Estimated by a model fitted to DFT

Formula; Functional; Remark; Result
Cmcm HfGe2(010) on I41/a CaMoO4(001); ML-estimated r2SCAN+rVV10; this method failed a lab check: work of separation; separation work 1.73 J/m^2
Cu3Au(111) on Ti5Si3(10−10) (Mn5Si3 structure); ML-estimated r2SCAN+rVV10; this method has passed no lab check, and failed one on pairs that react; ideal work of separation (W_sep) 3.23 J/m^2
zinc (0001)/dinickel boride (101); ML-estimated r2SCAN+rVV10; this method has passed no lab check, and failed one on pairs that react; ideal work of separation (W_sep) 3.11 J/m^2
IrGe4 (0001) (P3_121)/hafnium oxide (101) (P4_2/nmc) interface; ML-estimated r2SCAN+rVV10; this method failed a lab check: work of separation; separation work 1.14 J/m^2
Pm-3m NbRh3(100) on Pa-3 CoS2(100); ML-estimated r2SCAN+rVV10; -; separation work 3.37 J/m^2
Fm-3m ScSb(100) on I-42d CdSnAs2(100); ML-estimated r2SCAN+rVV10; this method failed a lab check: work of separation; separation work 0.72 J/m^2
LaGa2 (10-12) (P6/mmm)/CuAu3 (100) (Pm-3m) interface; ML-estimated r2SCAN+rVV10; -; separation work 2.8 J/m^2
Fm-3m CoSi2(111) on Pnma SrZnO2(001); ML-estimated r2SCAN+rVV10; this method failed a lab check: work of separation; separation work 1.86 J/m^2